Machine-learning estimates for possibly hypothetical materials:

ML-r2SCAN+U shifted to the HSE06 gap run on FeSeF₇ (Cmc2₁, orthorhombic) finished: Abbe number Vd = 31
ML-r2SCAN+U shifted to the HSE06 gap run on MnTi(PO₄)₂ (R3, rhombohedral) finished: index of refraction at 589 nm = 1.9
ML-r²SCAN run on ordered Hf₁.₅Zr₁.₅Co₂ (Amm2, orthorhombic) finished: σ_abs/V for a small spherical nanoparticle in water at λ = 700–1350 nm = 4.1 μm²/μm³
ML-r²SCAN run on ordered AgIn₀.₅Al₀.₅Se₀.₅S₁.₅ (P1, triclinic) finished: polaronic electron mass = 0.21 m_e
ML-HSE06 + spin-orbit coupling run on GaAs/In0.6875Al0.3125P on Ge(001) finished: predicted band gap Eg of In₀.₆₈₇₅Al₀.₃₁₂₅P = 2.1 eV
ML-r²SCAN run on NiIr₂ZnGaGe₂ (P4/nmm, tetragonal) finished: average volume per atom = 15 Å^3/atom
ML-r²SCAN run on BaGa₂PPd₄Pt (Cm, monoclinic) finished: daylight transmission at 10 nm thickness = 29 %
ML-r2SCAN+rVV10 run on Rb₂LuGaCl₆ (R3̄, rhombohedral) finished: hole mass parallel to the c-axis = 1.5 m_e
ML-r²SCAN run on Ti6NiSb (Pm-3) finished: energy of the lowest non-ferromagnetic order relative to the ferromagnetic state = -1 meV per magnetic atom
ML-r2SCAN+U run on Al₃BO₆ (Pnma, orthorhombic) finished: mass-specific isochoric heat capacity at 298 K = 0.78 J/(g K)
ML-r²SCAN run on Hf₅Ga₁₁ (P4mm, tetragonal) finished: energy of the lowest plasmon mode = 16 eV
ML-r²SCAN run on NaTaTeO₆ (P3̄1c, trigonal) finished: vibrational part of the static dielectric constant = 8